Rough figures, taken from calculations and perturbed at random

approximate DFT-HSE06 run on rutile TiO2 (space group P42/mnm, No. 136), pair made of a Nb dopant on a Ti site and the H interstitial (remark: sensitive to the host's soft mode) finished: binding energy of the complex for Nb_{Ti}^{•} + H_{i}^{•} → (Nb_{Ti}-H_{i})^{••} (positive means attraction) = 0.54 eV
approximate DFT-HSE06 run on hexagonal La2O3 (space group P-3m1, No. 164), pair made of a Ge dopant on a La site and a Si dopant on a La site finished: (0/−2) level relative to the valence band maximum = 4.88 eV
approximate DFT-HSE06 run on YOF (space group R-3m, No. 166), H hopping between interstitial positions, rhombohedral, singly negative finished: migration energy (Em) for three-dimensional transport = 1.45 eV
approximate DFT-HSE06 run on alpha-quartz GeO2, pair made of an O vacancy defect and the H interstitial (remark: v_O–H_i(+3) may not be converged) finished: binding energy of the complex for Vac_{O}^{••} + H_{i}^{•} → (Vac_{O}-H_{i})^{•••} (positive means attraction) = -0.88 eV
approximate DFT-HSE06 run on rocksalt MgO, pair made of a Li dopant on a Mg site and a Sc dopant on a Mg site finished: binding energy of the complex for Li_{Mg}′ + Sc_{Mg}^{•} → (Li_{Mg}-Sc_{Mg})^{×} (positive means attraction) = 0.73 eV
approximate DFT-HSE06 run on 2H-WS2 (space group P63/mmc), O on S's site next to a vacancy of W (remark: O_S–v_W(-3) may not be converged; v_W(-3) may not be converged) finished: binding energy of the complex for O_{S}^{×} + Vac_{W}′′′ → (O_{S}-Vac_{W})′′′ (positive means attraction) = 0.55 eV
approximate DFT-HSE06 run on wurtzite AlN (space group P63mc, No. 186), pair made of a C dopant on a N site and a Mg dopant on an Al site (remark: C_N–Mg_Al(+4) can rearrange into a lower defect; C_N–Mg_Al(+4) may not be converged) finished: (+4/0) level's depth below the conduction band minimum = 5.37 eV
approximate DFT-HSE06 run on diamond cubic Si (space group Fd-3m, No. 227), pair made of a substitutional As dopant and the N interstitial finished: (+2/0) level's depth below the conduction band minimum = 0.76 eV
approximate DFT-HSE06 run on wurtzite GaN (space group P63mc, No. 186), pair made of a Mn dopant on a Ga site and a Sn dopant on a Ga site finished: binding energy of the complex for Mn_{Ga}^{•} + Sn_{Ga}^{•} → (Mn_{Ga}-Sn_{Ga})^{••} (positive means attraction) = -0.24 eV
approximate DFT-HSE06 run on o-HfO2 (space group Pca21, No. 29), pair made of a C dopant on an O site and a C dopant on an O site (remark: a level of C_O–C_O may be missing) finished: (+2/+1) level relative to the valence band maximum = 3.4 eV
approximate DFT-HSE06 run on zincite (ZnO), pair made of a Cu dopant on a Zn site and a Zn vacancy defect finished: binding energy of the complex for Cu_{Zn}^{×} + Vac_{Zn}′ → (Cu_{Zn}-Vac_{Zn})′ (positive means attraction) = 0.01 eV
approximate DFT-HSE06 run on 4H-SiC, pair made of a Ga dopant on a Si site and a vanadium dopant on a Si site finished: (−1/−2) level relative to the valence band maximum = 2.03 eV
approximate DFT-HSE06 run on β-Ga2O3 (space group C2/m, No. 12), pair made of a N dopant on an O site and an O vacancy defect finished: binding energy of the complex for N_{O}^{×} + Vac_{O}^{••} → (N_{O}-Vac_{O})^{••} (positive means attraction) = 0.68 eV
approximate DFT-HSE06 run on cubic Y2O3 (space group Ia-3, No. 206), pair made of a F dopant on an O site and a N dopant on an O site (remark: F_O–N_O(+5) may not be converged) finished: (+5/+3) level relative to the valence band maximum = 0.92 eV
approximate DFT-HSE06 run on alpha-quartz SiO2, pair made of a Ga dopant on a Si site and the K interstitial finished: binding energy of the complex for Fermi energy at the valence band edge (positive means attraction) = 0.89 eV
approximate DFT-HSE06 run on zincblende SiGe, Ge vacancy defect, an ordered alloy (remark: v_Ge(-1) can rearrange into a lower defect; v_Ge(-2) can rearrange into a lower defect) finished: (−1/−2) level relative to the valence band maximum = 0.85 eV
approximate DFT-HSE06 run on θ-Al2O3, pair made of a Si dopant on an Al site and the H interstitial finished: binding energy of the complex for neutral defects (positive means attraction) = 4.44 eV
approximate DFT-HSE06 run on zincblende GaAs, pair made of a Ga-on-As antisite defect and a Te dopant on an As site finished: binding energy of the complex for Ga_{As}′ + Te_{As}^{•} → (Ga_{As}-Te_{As})^{×} (positive means attraction) = 0.72 eV
approximate DFT-HSE06 run on C (space group Fd-3m), P on C's site next to interstitial H finished: (+1/0) level's depth below the conduction band minimum = 4.01 eV
approximate DFT-HSE06 run on SnO2 (space group P42/mnm, No. 136), H hopping between interstitial positions, rutile, singly positive finished: migration barrier Em in the [0 0 1] direction = 0.57 eV
approximate DFT-HSE06 run on β-Si3N4, pair made of an O dopant on a N site and a Si-on-N antisite defect finished: binding energy of the complex for Fermi energy at mid-gap (positive means attraction) = -0.15 eV
approximate DFT-r2SCAN run on AlLaO3 (space group R-3c, No. 167), Co hopping between interstitial positions, rhombohedral, net charge 0, unpaired electrons: 1 finished: migration energy (Em) for three-dimensional transport = 1.71 eV
approximate DFT-HSE06 run on cubic BAs, pair made of a C dopant on an As site and the H interstitial finished: binding energy of the complex for Fermi energy at mid-gap (positive means attraction) = 1.47 eV
approximate DFT-r2SCAN run on NiSi2 (space group Fm-3m, No. 225), Vac_{Ni}-mediated Co_{Ni} diffusion, fluorite-type (remark: The final single points moved r2SCAN's barrier by +0.30 eV, so it depends on the k-points, or on which electronic state a run finds; In r2SCAN the search met a form with two or more host atoms on other elements' sites, 2.0 eV under the path's top; The r2SCAN search in 96 sites also met a path whose top is at only about 3.0 eV) finished: migration energy (Em) for three-dimensional transport = 4.03 eV
approximate DFT-HSE06 run on cubic CaF2, pair made of an Y dopant on a Ca site and a Ca vacancy defect (remark: the host may rearrange around Y_Ca–v_Ca(-3); at or just beyond a band edge in HSE06) finished: (−1/−3) level relative to the valence band maximum = 9.11 eV
approximate DFT-r2SCAN run on TaLiO3 (space group R3c, No. 161), Be hopping between interstitial positions, rhombohedral, doubly positive finished: ΔEm for migration in the (0 0 1) plane = 0.25 eV
approximate DFT-r2SCAN run on GaP (space group F-43m, No. 216), La hopping between interstitial positions, zinc-blende, triply positive finished: migration energy (Em) for three-dimensional transport = 0.38 eV
approximate DFT-HSE06 run on hafnon (HfSiO4), pair made of an Al dopant on a Si site and a Ti dopant on a Hf site finished: binding energy of the complex for Al_{Si}′ + Ti_{Hf}′′ → (Al_{Si}-Ti_{Hf})′′′ (positive means attraction) = -0.74 eV
approximate DFT-HSE06 run on ZrHfO4 (space group Pc, No. 7), pair made of an Al dopant on a Hf site and a F dopant on an O site, an ordered alloy finished: (+1/0) level relative to the valence band maximum = 0.55 eV
approximate DFT-HSE06 run on zincblende ZnS, pair made of an Ag dopant on a Zn site and a Na dopant on a Zn site finished: (−1/−2) level relative to the valence band maximum = 1.44 eV